| formula | symmetry | case | method | remark | result |
|---|---|---|---|---|---|
| Cu2FeGeS4 | Pmn21 | Pd on Fe's site, in the growth that favours it most | ML-r2SCAN+rVV10 with HSE06 band edges | further charges may be stable | defect formation energy E^f for a mid-gap Fermi level 0.81 eV |
| Tm3IrS6 | R-3 | cobalt replacing iridium | an ML model of the study of a defect (r2SCAN, against HSE06's band edges, with one trapped carrier's self-interaction removed) | further charges may be stable | E_form (mid-gap Fermi level, growth conditions favoring the defect) -0.02 eV |
| SrHfO3 | Pnma | Hf vacancy, in the growth that favours it most | ML-r2SCAN with HSE06 band edges | further charges may be stable | defect formation energy E^f for a mid-gap Fermi level 2.03 eV |
| Ag2Al2Te3S | C2 | aluminum antisite on the silver site, Δμ at the growth limit of lowest defect ΔHf | ML-r2SCAN+rVV10 with HSE06 band edges | further charges may be stable | defect formation energy E^f for a mid-gap Fermi level 2.03 eV |
| V2Pd3Se8 | Pbam | palladium-site vacancy, Δμ at the growth limit of lowest defect ΔHf | ML-r2SCAN with HSE06 band edges | further charges may be stable | defect formation energy E^f for a mid-gap Fermi level 1.13 eV |
| NiSi64 | R-3m | Al on Si's site | an ML model of the study of a defect (r2SCAN, against HSE06's band edges) | further charges may be stable | E_form (mid-gap Fermi level, growth conditions favoring the defect) 0.57 eV |
| Ca2SnSe4 | Ama2 | aluminum replacing tin, Δμ at the growth limit of lowest defect ΔHf | ML-r2SCAN+rVV10 with HSE06 band edges | further charges may be stable | defect formation energy E^f for a mid-gap Fermi level 0.30 eV |
| ordered CdTe0.75S0.25 | I-42m | tellurium-site vacancy, Δμ at the growth limit of lowest defect ΔHf | ML-r2SCAN+rVV10 with HSE06 band edges | further charges may be stable | defect formation energy E^f for a mid-gap Fermi level 1.49 eV |
| LaAsSe3 | P21/m | fluorine replacing selenium, Δμ at the growth limit of lowest defect ΔHf | ML-r2SCAN+rVV10 with HSE06 band edges | further charges may be stable | defect formation energy E^f for a mid-gap Fermi level 0.91 eV |
| LiGdP2S6 | P-1 | carbon replacing phosphorus, Δμ at the growth limit of lowest defect ΔHf | ML-r2SCAN+rVV10 with HSE06 band edges | further charges may be stable | defect formation energy E^f for a mid-gap Fermi level 1.48 eV |
| Sr4PtSe2O10 | Cmce | strontium-site vacancy, Δμ at the growth limit of lowest defect ΔHf | ML-r2SCAN with HSE06 band edges | further charges may be stable | defect formation energy E^f for a mid-gap Fermi level 0.45 eV |
| La2MgZnTe5 | Cmc21 | Al on Zn's site, in the growth that favours it most | ML-r2SCAN+rVV10 with HSE06 band edges | further charges may be stable | defect formation energy E^f for a mid-gap Fermi level -0.10 eV |